Estimates, from a fitted model

Columns: ML-estimated bulk modulus K [GPa]; ML-estimated polycrystalline shear modulus [GPa]; ML-estimated volume per atom [Å³]; ML-estimated total thermal conductivity [W/(m K)]
CaTeBiBrO$_{5}$, 75, 35, 16.37, 1.79
NaLaZr2O6, 140, 79, 13.49, 2.40
FePt$_{3}$O$_{7}$, 230, 75, 11.10, 11.2
CeIn$_{5}$Hg, 60, 27, 25.4, 20.7
Ir$_{3}$F, 270, 120, 13.44, 36.4
Fe$_{0.9}$Mn$_{0.1}$, 140, 78, 12.03, 35.7
La$_{2}$CdP$_{2}$O$_{9}$, 110, 47, 13.05, 1.86
BaCaTi$_{2}$N$_{4}$ (P4mm), 110, 54, 14.66, 4.98